1. HfNi$_2$Si$_3$ [I4/mmm], neutral hafnium vacancy (V$_{Hf}$), at the Hf-rich extreme: ML-r²SCAN defect formation enthalpy ΔH$_f$ 4.12 eV